A fitted model's guesses for materials that may not exist (not simulated directly)

La2Mn2C3 [C2/m], (31-2) surface
functional: ML-DFT-r2SCAN
work function: 2.84 eV

monoclinic IrCo3 (310) surface [C2/m]
functional: ML-DFT-r2SCAN
work function: 4.99 eV

orthorhombic LaGe2Ga (001) surface [Cmcm]
functional: ML-DFT-r2SCAN
work function: 3.80 eV

orthorhombic SnIn2 (101) surface [Pnma]
functional: ML-DFT-r2SCAN
work function: 4.03 eV